# Properties predicted by machine learning for known or invented materials (not first-principles results)

Crystal & Space group & System & Theory & E$_f$ [eV] \\
\hline
Hf$_2$ScN & No. 12 & neutral N vacancy defect, N-rich & ML-r2SCAN & 4.5 \\